Estimated by a model fitted to DFT

Formula; Method; Remark; Separation work [J/m²]
Pd4Se(110) with a RuO2(100) overlayer; surrogate r2SCAN+rVV10; -; 2
Sr2In2O5(100) with a ZrSi2(010) overlayer; surrogate r2SCAN+rVV10; this method failed a lab check: work of separation; 3.38
ScGe(111) with a HfB2(0001) overlayer; surrogate r2SCAN+rVV10; -; 3.62
InN(0001)A with a FePt(101) overlayer; surrogate r2SCAN+rVV10; this method failed a lab check: work of separation; 2.62
P63/mmc MnBi(10-10) on I41/amd TiO2(101); surrogate r2SCAN+rVV10; this method failed a lab check: work of separation; 0.41
Ca3Ti2O7(110) with a Nb3Au(100) overlayer; surrogate r2SCAN+rVV10; this method failed a lab check: work of separation; 2.09
P4/mmm CoPt(100) on P-3m1 AgScSe2(10-12); surrogate r2SCAN+rVV10; this method failed a lab check: work of separation; 2.16
SmSI(0001) with a ScAl3(100) overlayer; surrogate r2SCAN+rVV10; this method failed a lab check: work of separation; 0.41
ScS(100) with an InTe(111) overlayer; surrogate r2SCAN+rVV10; -; 0.94
LuMg(100) with a Nb3Te(100) overlayer; surrogate r2SCAN+rVV10; -; 3.22
Cu3NbSe4(110) with a hexagonal Co(10-11) overlayer; surrogate r2SCAN+rVV10; this method failed a lab check: work of separation; 1.65
Pm-3m ZrIr3(100) on I4/mcm Ta2B(001); surrogate r2SCAN+rVV10; -; 7.03